{"compound": "melt-quenched amorphous Al0.62Ca0.38O0.783N0.352", "method": "ML-r2SCAN", "remark": "a learned potential made the glass", "total dielectric constant (electronic + ionic)": 11.3}
{"compound": "melt-quenched amorphous 66ZrO2–30.9SiO2–3.1La2O3 (mol%)", "method": "ML-r2SCAN", "remark": "a learned potential made the glass", "total dielectric constant (electronic + ionic)": 16.2}